Compound  Space group  Method  Estimated bandgap energy [eV]
BaIn2Se4  Cccm  ML-hybrid DFT (HSE06)  2.71
AlBa2O6Pt  R-3m  ML-hybrid DFT (HSE06)  0.04